{"compound": "InAlTe3", "space_group": "Pm", "method": "ML-r2SCAN+rVV10 shifted to the HSE06 gap", "589 nm birefringence": 0.31}
{"compound": "tetragonal SrNiF4", "space_group": "I4/mcm", "method": "ML-r2SCAN+U shifted to the HSE06 gap", "589 nm birefringence": 0.0112}
{"compound": "tetragonal CuKO4", "space_group": "I4_1cd", "method": "ML-r2SCAN shifted to the HSE06 gap", "589 nm birefringence": 0.64}
{"compound": "triclinic Pb16H16Cl2N4", "space_group": "P-1", "method": "ML-r2SCAN+rVV10 shifted to the HSE06 gap", "589 nm birefringence": 0.35}
{"compound": "tetragonal In6O11Al", "space_group": "I-4", "method": "ML-r2SCAN+U shifted to the HSE06 gap", "589 nm birefringence": 0.42}
{"compound": "triclinic LiLa7Ni8O16(O2)8", "space_group": "P1", "method": "ML-r2SCAN+U shifted to the HSE06 gap", "589 nm birefringence": 0.29}
{"compound": "monoclinic SrCaCr2O8", "space_group": "P2/m", "method": "ML-r2SCAN shifted to the HSE06 gap", "589 nm birefringence": 0.085}
{"compound": "BSeI", "space_group": "Pca21", "method": "ML-r2SCAN+rVV10 shifted to the HSE06 gap", "589 nm birefringence": 0.205}
{"compound": "monoclinic Bi2PtBr2O2F4", "space_group": "P2_1/c", "method": "ML-r2SCAN shifted to the HSE06 gap + spin-orbit coupling", "589 nm birefringence": 0.30}
{"compound": "orthorhombic La4O4Se2S", "space_group": "Amm2", "method": "ML-r2SCAN shifted to the HSE06 gap", "589 nm birefringence": 1.21}
{"compound": "rhombohedral PbSm2NiO6", "space_group": "R3", "method": "ML-r2SCAN shifted to the HSE06 gap", "589 nm birefringence": 0.074}
{"compound": "monoclinic WHfBr9", "space_group": "P2_1/m", "method": "ML-r2SCAN+U+rVV10 shifted to the HSE06 gap", "589 nm birefringence": 0.43}